Estimated by a model fitted to DFT

| formula | theory | remark | work per unit area to separate the interface into two free surfaces [J/m^2] |
|---|---|---|---|
| Fm-3m Cu(110) on Im-3m Cr(110) | estimated r²SCAN+rVV10 | - | 3.55 |
| P6/mmm ScB2(10-11) on I4/mmm Sr4As2O(001) | estimated r²SCAN+rVV10 | this method failed a lab check: work of separation | 1.07 |